A fitted model's guesses

ML-r2SCAN+U+rVV10 gives MnBr₂·2H₂O (space group C2/m, monoclinic) an effective mass of holes of 2.23 m_0.
ML-r2SCAN meta-GGA gives a crystalline TiAlN₂/amorphous HfSiO₄ stack, interfacial oxygen 4.5 nm⁻² (remark: a learned potential made the glass; this method failed a lab check) an effective gate work function φm,eff of 5.24 eV.
ML-r2SCAN meta-GGA gives KMgPO3F·H2O (space group P21/c) a bulk modulus B0 of 51.4 GPa.
ML-HSE06 + SOC gives an AlGaSb (68.75% Al)/Al₀.₁₂₅Ga₀.₈₇₅As₀.₁₂₅Sb₀.₈₇₅ heterostructure, (110) orientation, at the in-plane lattice constant of InSb (remark: this method failed a lab check) a valence band lineup (Al₀.₆₈₇₅Ga₀.₃₁₂₅Sb measured from Al₀.₁₂₅Ga₀.₈₇₅As₀.₁₂₅Sb₀.₈₇₅) of -0.26 eV.
ML-r2SCAN meta-GGA predicts that Pu₃GaCs₂O₁₂ (space group R3̄m, rhombohedral) has an effective mass of holes of 8.6 m_0.
ML-r2SCAN meta-GGA predicts that Nd₄SrSi₃O₁₃ (space group P6₃, hexagonal) has an electron band mass of 2.48 m_0.
ML-r2SCAN+D4 gives Mg₂B₃C₃ (space group P6₃/mcm, hexagonal) an estimated band gap of 0.00 eV.
ML-GW (G₀W₀@r2SCAN) predicts that Mg₂LiCl₅ (space group Cmmm, orthorhombic) has an estimated band gap of 8.56 eV.
ML-r2SCAN+rVV10 gives amorphous La₂₈.₂Al₁₅.₂O₃₉.₆N₁₇ (remark: a learned potential made the glass) a per-atom formation energy of -2.87 eV/atom.
ML-r2SCAN meta-GGA gives the (110) surface of La8Zn12Mo3Ir (space group Ima2) a surface formation energy of 1.01 J m-2.
ML-r2SCAN meta-GGA predicts that Sn₂AuIr₈Ta₉Ge₇ (space group P3m1, trigonal) has a mean κ_lat at 300 K with no phonon–isotope scattering (r2SCAN phonon BTE) of 19.1 W/m-K.
ML-HSE06 on a learned potential's paths gives Ti vacancy hopping in Ti₆Cr₂O₁₅ (space group P1̄, triclinic) (ion charge: 2, path: the easiest) an E_mig of 2.25 eV.
ML-DD-RSH-CAM gives a H atom occupying a S lattice site (H_S) in GaSc₃S₆ (space group R3, rhombohedral) (remark: further charges may be stable) a (+1/0) thermodynamic transition level above the valence band edge of 2.40 eV.
ML-r2SCAN meta-GGA gives amorphous strontium lanthanum silicon oxide (Sr₀.₅₉La₀.₃Si₀.₁₁O₁.₂₆) (remark: a learned potential made the glass) an estimated Eg (with band tails) of 3.37 eV.
ML-r2SCAN meta-GGA gives amorphous silicon titanium phosphorus zinc oxide (Si₀.₆₇Ti₀.₁₅P₀.₁₅Zn₀.₀₃O₂.₀₄₅) (remark: a learned potential made the glass) a static dielectric constant ε0 of 5.06.
ML-r2SCAN+rVV10 predicts that the (110) facet of PtSrSb (space group I4₁md, tetragonal) has an electron work function of 3.78 eV.